Estimates, from a fitted model

Columns: ML-estimated lattice constant c [ångströms]; ML-estimated room-temperature thermal conductivity [W/(m K)]
Sm2Ti2Se2O5 (I4/mmm) | 21.9, 2.52
tetragonal RbSr4Sb3O (No. 140) | 15.4, 1.00
tetragonal Tl0.8Cs0.2BC4N4 (No. 88) | 12.6, 2.16
LiMg2H7Ni (P63/mmc) | 9.0, 4.83
hexagonal intermetallic YHgPt (No. 189) | 3.33, 16.9
tetragonal tin palladium phosphide (SnPd2P) (No. 139) | 8.3, 21.4
tetragonal SmBiS2O (No. 129) | 12.5, 1.89
CaTi2As2O (P4/mmm) | 10.1, 3.26
rhombohedral PrBH6 (No. 166) | 9.2, 2.92
Cu2.8Rb0.2SbS4 (I-42m) | 11.4, 2.13
tetragonal lithium tungsten fluoride (Li2WF6) (No. 136) | 7.6, 2.82
tetragonal intermetallic Sm(GaRh)2 (No. 129) | 9.3, 22.6
trigonal intermetallic Na2Ni18Rh17 (No. 157) | 4.07, 53
KNbN2 (R-3m) | 16.7, 7.1
K3Ca3AlN4 (P63mc) | 8.4, 2.33
tetragonal Eu2Mg0.2Zn0.8Ge2S6O (No. 113) | 6.6, 1.35
tetragonal calcium ruthenium germanide (CaRu2Ge2) (No. 139) | 11.1, 16.6